Estimates from a network trained on simulations for known or invented materials (not first-principles results).

Compound, Space group, System, Method, Remark, Result
Si0.71Mg0.22Al0.07Ox glass, -, -, ML-r2SCAN meta-GGA, a learned potential made the glass, total dielectric constant (electronic + ionic) 5.26
V2WO8, Cm, Br on O's site, ML-HSE06 hybrid DFT, further charges may be stable, (0/+) defect level above the top of the valence band 2.09 eV
Ag5InSb (silver indium antimonide), P4/mmm, (112) surface plane, ML-r2SCAN meta-GGA, -, r²SCAN adsorption energy of H 0.15 eV
amorphous Sn59Al21Zn12Mg8 oxide, -, -, ML-r²SCAN+rVV10, a learned potential made the glass, Young's modulus E 133 GPa
Sc3Mg3Na3TeSe8, Cm, -, ML-r²SCAN+rVV10, -, mean κ_lat at room temperature with no phonon–isotope scattering (r2SCAN phonon BTE) 2.16 W/m·K
copper (111)/rutile-type magnesium fluoride (101), -, -, ML-r²SCAN+rVV10, this method failed a lab check, interfacial cleavage energy 0.49 J m-2
ZrH on InGaAs2(110), -, -, ML-r²SCAN with HSE06 band edges, this method failed a lab check, electron barrier height -0.14 eV
CaZnGe4 (calcium zinc germanide), Immm, -, ML-r2SCAN meta-GGA, -, E_form -0.16 eV/atom
PdCoCrSrP3, C2/m, "neutral vacant P site, P-rich", ML-r2SCAN meta-GGA, -, formation energy 1.96 eV
KAuH3, P4/mbm, "H migration by the interstitial mechanism, path: the easiest", ML-r²SCAN on a learned potential's paths, -, E_mig 0.32 eV
Mo-Ni-Al compound Mo12NiAl3, Aem2, -, ML-HSE06 hybrid DFT, -, estimated bandgap energy 0.00 eV
"Cu–Au–W glass (42 at.% Cu, 36 at.% Au and 22 at.% W)", -, -, ML-r2SCAN meta-GGA, a learned potential made the glass, density 14.83 g/cc
DyY3Zr4O14 (dysprosium yttrium zirconium oxide), Fd-3m, -, ML-DD-r²SCANH with spin-orbit coupling, 4f levels left out, estimated bandgap energy 5.36 eV
"Si-B-O-N glass (cation ratio Si:B = 80:20, N/(N+O) = 0.22)", -, -, ML-r²SCAN with HSE06's shift, a learned potential made the glass; this method failed a lab check, estimated optical band gap (Tauc) 5.72 eV
YVO4 (yttrium vanadium oxide), I41/a, Zr substitutional on Y, ML-r²SCAN with HSE06 band edges, further charges may be stable, (0/+) defect level above the top of the valence band 3.32 eV
Zr2Sr2C3N8, R3, -, ML-r2SCAN meta-GGA, -, E_form -1.01 eV/atom
La-Y-Ag compound La2YAg2, P21/m, -, ML-r2SCAN meta-GGA, -, estimated bandgap energy 0.00 eV
NaLiSnS2, Pnma, -, ML-r2SCAN meta-GGA, -, ε_elec from r2SCAN 5.74
Y3MnFe2Ge3, F-43m, -, ML-r2SCAN meta-GGA, -, shear elastic modulus 46.5 GPa
Ti4MnN4 (titanium manganese nitride), I4/m, (001) surface plane, ML-RPBE, -, H adsorption energy (RPBE) -0.27 eV
NaSr2TcO6 (sodium strontium technetium oxide), P21/c, (010) surface plane, ML-r2SCAN meta-GGA, -, E_surf 0.83 J m-2
Cs3Co2H9 (cesium cobalt hydride), P63/mmc, -, ML-r2SCAN meta-GGA, -, effective mass of electrons 2.32 m_0
nickel monoaluminide (110)/β-YF3-type yttrium fluoride (001), -, -, ML-r²SCAN+rVV10 with HSE06 band edges, -, electron barrier height 3.84 eV
cubic SrMg (100) on monoclinic SrGa4O7 (100), -, -, ML-r²SCAN+rVV10 with HSE06 band edges, this method failed a lab check, electron barrier height 0.07 eV